Surrogate-model predictions

Crystal, Case, Method, Result
bixbyite In2O3, nearest-neighbour pair of Si occupying one In site and Na at an interstitial site, ML-HSE06, binding energy (positive if they attract) (between neutral defects) 0.08 eV
alpha-SnO, nearest-neighbour pair of the Cr interstitial and the H interstitial, estimated HSE06, binding energy (positive if they attract) (Cr_i(+2) + H_i(+1) → Cr_i–H_i(+3)) -0.12 eV